Throughout this document, values are a machine-learned model's estimates of what the named functional would produce, not calculations or measurements. Some random noise has been added.

When B on Si's site next to Te on C's site in 4H-SiC (P63mc) is treated with surrogate HSE06, the binding energy of the complex for neutral defects (isolated defects minus complex) is about 4.51 eV.
According to surrogate HSE06, the pair stabilization energy (energy saved by combining two neutral defects into a neutral complex) for the 1NN complex of cobalt on the Mo sublattice with an empty Mo lattice site in ML MoS2 equals 0.9 eV.
The binding energy (positive if they attract) (between neutral defects) obtained with surrogate HSE06 for the (V_N–Au_Ga) defect complex in GaN is 5.6 eV.
This section concerns a Fe(Cu)-Sc(i) pair in Cu2O (dicopper oxide) (Pn-3m, #224), whose binding energy of the complex (energy released on pairing) for neutral defects in surrogate HSE06 is about 1.91 eV.
Next is one vanadium atom adsorbed on the sheet next to the O_Se substitutional defect in ML WSe2, where surrogate HSE06 puts the neutral-pair binding energy (positive when the pair is more stable than its separate neutral parts) at 0.37 eV.
For C on As's site next to interstitial Cl in zinc-blende AlAs (F-43m), surrogate HSE06 gives the binding energy (positive if they attract) (between neutral defects) as 1.47 eV.
